Crystal & Functional & Remark & Density ρ [g/cm^3] \\
\hline
amorphous Ge44As15Sb12Te29 & ML-r2SCAN+rVV10 & a learned potential made the glass & 5.48 \\
glassy Al0.49Bi0.35Ti0.16O1.58 & ML-r2SCAN+rVV10 & a learned potential made the glass & 5.75 \\